| Formula | Symmetry | Functional | Result |
|---|---|---|---|
| La2Te2Zn15 | R-3m | ML-r²SCAN | resistivity times mean free path along best axis 23.7 ×10⁻¹⁶ Ω m² |
| Hf3NiIr2ZnSi2 | Amm2 | ML-r²SCAN | universal anisotropy index 0.61 |